# ML estimates for possibly hypothetical materials (not simulated directly)

At the ML-r²SCAN+rVV10 level, RbNiUS3 (Cmme) shows a transport spin polarisation of 100 %.